# Machine-learning estimates for possibly hypothetical materials (not first-principles results)

ML-r2SCAN predicts that Ac₂NiSi in Amm2 has an energy of cohesion of 4.58 eV/atom.

ML-r2SCAN+rVV10 gives Ca₃Cu₅P₄F₄ in P6₃/m an energy of cohesion of 4.57 eV/atom.

ML-r2SCAN gives Sc₂NiP₂ in P6₃/mmc an energy of cohesion of 5.29 eV/atom.

ML-r2SCAN+rVV10 predicts that C₃₂H₁₆Cl₂SiBr₈ in P1̄ has an energy of cohesion of 5.24 eV/atom.

ML-r2SCAN+rVV10 predicts that U₃Cu₃As₄ in I4̄3d has an energy of cohesion of 4.92 eV/atom.

ML-r2SCAN predicts that Li₂CaBe₃B₂O₈ in P4̄ has an energy of cohesion of 6.02 eV/atom.

ML-r2SCAN predicts that Cs₆Na₂HfSnO₈ in P1 has an energy of cohesion of 4.07 eV/atom.

ML-r2SCAN predicts that Ag₅₆Sb₄PdPt₃ in P4/mmm has an energy of cohesion of 2.99 eV/atom.

ML-r2SCAN gives CdCa₂Se₃ in Cmc2₁ an energy of cohesion of 3.80 eV/atom.

ML-r2SCAN+rVV10 predicts that La₃Cu₃Bi₂Au₂ in I2₁3 has an energy of cohesion of 4.46 eV/atom.

ML-r2SCAN predicts that La₄Ga₂Zn in R3̄m has an energy of cohesion of 3.65 eV/atom.

ML-r2SCAN gives InGa₃Al₃ in P2₁/m an energy of cohesion of 2.97 eV/atom.

ML-r2SCAN gives RaSn₃N₄ in P4/nmm an energy of cohesion of 3.86 eV/atom.

ML-r2SCAN gives RuW₁₈S₃₅ in P3m1 an energy of cohesion of 5.55 eV/atom.

ML-r2SCAN predicts that FrTlHgF₆ in P312 has an energy of cohesion of 3.07 eV/atom.

ML-r2SCAN predicts that MgWRh₂ in Fm3̄m has an energy of cohesion of 5.29 eV/atom.

ML-r2SCAN predicts that Ca2Zr9Np4P4C5N6 in P21/c has an energy of cohesion of 6.52 eV/atom.

ML-r2SCAN+rVV10 predicts that NaTaCl6 in P21/c has an energy of cohesion of 3.94 eV/atom.

ML-r2SCAN+rVV10 predicts that Zr7TlCu7Te21Se2 in Immm has an energy of cohesion of 4.08 eV/atom.

ML-r2SCAN predicts that PrBr3 in R-3c has an energy of cohesion of 4.11 eV/atom.

ML-r2SCAN predicts that Mg₆As₃IrPd₂Au₂₀ in Cmmm has an energy of cohesion of 3.44 eV/atom.

ML-r2SCAN+rVV10 predicts that C₂₁H₁₃CdNO₄ in P1̄ has an energy of cohesion of 5.44 eV/atom.

ML-r2SCAN predicts that Gd₂Hf₂Cu₂O in I4/mmm has an energy of cohesion of 5.49 eV/atom.

ML-r2SCAN gives La₃Y₅O₁₂ in C2/c an energy of cohesion of 7.11 eV/atom.